# Properties predicted by machine learning for materials that may not exist (not simulated directly)

Compound, Space group, Case, Method, Electron affinity [eV]
MnP4, No. 15, "(010)-oriented surface, from the bulk band edges", ML-r²SCAN, 4.50
AgBiCu2H8, No. 97, "(112)-oriented surface, from the bulk band edges", ML-HSE, 3.54
Sr2CuInO3Te, No. 129, "(101)-oriented surface, from the bulk band edges", ML-HSE, 2.21
LaAc(BO3)2, No. 15, "(20-3)-oriented surface, from the bulk band edges", ML-r²SCAN, 1.15
Si7Ge7As15P, No. 10, "(001)-oriented surface, from the bulk band edges", ML-HSE, 4.09
BeGeN2, No. 33, "(100)-oriented surface, from the bulk band edges", ML-r²SCAN, 2.05
Ra2BiRuO6, No. 7, "(10-1)-oriented surface, from the bulk band edges", ML-HSE, 3.12
MnFeScRhO6, No. 2, "(1-10)-oriented surface, from the bulk band edges", ML-r²SCAN+U, 4.75